Task: estimate the ML-r²SCAN with HSE06 band edges result for YSn3 on SiGe(001) (remark: this method failed a lab check).
Answer: n-type barrier height 0.36 eV

Q: What does ML-DFT (r2SCAN) give for orthorhombic AgInGa (Fmmm)?
A: The E_form is 0.05 eV per atom.

Q: What does ML-DFT (r2SCAN) give for tetragonal BaMgSb (P4/nmm)?
A: The bulk modulus is 31.4 GPa.

Q: What does ML-DFT (r2SCAN) give for crystalline OsSc on amorphous ZrO2 with 7 O/nm² between them (remark: a learned potential made the glass; this method failed a lab check)?
A: The gate electrode EWF is 3.64 eV.

Q: What does ML-r²SCAN+rVV10 give for P63/mmc Lu(0001) on Cmcm BaZnOS(110) (remark: this method failed a lab check)?
A: The work of separation is 2.75 J/m2.

Task: estimate the ML-DFT (r2SCAN) result for a (20-21)-oriented hexagonal La3CoGa3Si2 surface (P-62m).
Answer: workfunction 3.20 eV

Task: estimate the ML-r²SCAN with HSE06 band edges result for Ni3Al on InGaAs2(001) (remark: this method failed a lab check).
Answer: n-type barrier height -0.01 eV

Q: What does ML-r²SCAN+rVV10 give for orthorhombic Sr2PdAl3 (Pmm2)?
A: The plasma frequency is 4.17 eV.

Task: estimate the ML model of the study of adsorption in HSE06+D4 (starting from r²SCAN's structures) result for a (110)-oriented orthorhombic Nb2Ni3 surface (Immm).
Answer: E_ads of CO (HSE06+D4) -2.61 eV

Task: estimate the ML-r²SCAN+rVV10 result for iridium(111) bonded to 4H-type silicon carbide (10−10) (remark: this method failed a lab check).
Answer: work of separation 3.65 J/m2

Task: estimate the ML-DFT (r2SCAN) result for K2ZnZrS4 (Cm).
Answer: κL (avg., isotopically pure, 300 K, r2SCAN-BTE) 1.42 W/m-K

Task: estimate the ML-r²SCAN+rVV10 result for amorphous Ba–B–Si–O (18.4 at.% Ba, 13.8 at.% B, 9.6 at.% Si and 58.2 at.% O) (remark: a learned potential made the glass).
Answer: energy of formation from the elements -3.03 eV per atom